Surrogate-model predictions

Q: What does ML-predicted r2SCAN+rVV10 give for bcc Li (100) grown on cubic ZrMo₂ (100)?
A: The work of separation is 2.21 J/m².